Surrogate-model predictions (not first-principles results)

orthorhombic ordered Mg$_{0.6}$Hg$_{0.4}$In$_{2}$SiP$_{4}$ (Pmn2$_{1}$, No. 31)
functional: ML-r²SCAN+rVV10
mean lattice thermal conductivity with one isotope of each element at 300 K by the Boltzmann equation in r2SCAN: 4.6 W/(m K)

AsAlSe2 (P42/m), at 300 K
functional: ML-r²SCAN+rVV10
isotopically pure lattice thermal conductivity: 3.3 W/(m K)

monoclinic Na$_{2}$SnO$_{3}$ (C2/c, No. 15), temp. 300 K
functional: ML-DFT (r2SCAN)
isotopically pure lattice thermal conductivity: 6.3 W/(m K)

Mg2CdHg2Se5 (I-4m2), at 300 K
functional: ML-r²SCAN+rVV10
isotopically pure lattice thermal conductivity: 0.81 W/(m K)

hexagonal Sm$_{3}$NiAlS$_{7}$ (P6$_{3}$, No. 173), temp. 300 K
functional: ML-r²SCAN+rVV10
isotopically pure lattice thermal conductivity: 1.95 W/(m K)

rhombohedral Na$_{3}$In$_{3}$SnS$_{8}$ (R$\bar{3}$m, No. 166), temp. 300 K
functional: ML-DFT (r2SCAN)
isotopically pure lattice thermal conductivity: 2.26 W/(m K)

monoclinic TlAgMgCdSe$_{4}$ (Pc, No. 7)
functional: ML-DFT (r2SCAN)
mean lattice thermal conductivity with one isotope of each element at 300 K by the Boltzmann equation in r2SCAN: 1.11 W/(m K)

orthorhombic AgCu$_{2}$FeF$_{8}$ (Cmmm, No. 65), temp. 300 K
functional: ML-r²SCAN+U
isotopically pure lattice thermal conductivity: 2.25 W/(m K)